* Ge2NbO6(001) slab (space group Cmcm, #63): ML-r2SCAN surface energy per unit area 0.52 J m-2